Surrogate-model predictions:

ZrIr (Pmma), (001) surface by ML-RPBE => RPBE-calculated hydrogen adsorption energy ΔE_H* -0.60 eV
Co1 Si2 Sn1(0001) surface (P-3) by ML-RPBE => RPBE-calculated nitrogen adsorption energy ΔE_N* 0.91 eV